These calculated values have been blurred a little, so none is exact

approximate HSE06 predicts that the first-neighbour pair formed by substitutional Be on the Ga site and O substituting for As in ZB GaAs (remark: the host may rearrange around Be_Ga–O_As(-2); the host may rearrange around O_As(-1)) has a binding energy for Be_Ga(-1) + O_As(-1) → Be_Ga–O_As(-2) of 0.02 eV.